Estimated by a model fitted to DFT

cubic Cu(110) on tetragonal TiAl(001) by surrogate r²SCAN+rVV10 → work of separation 4.1 J/m^2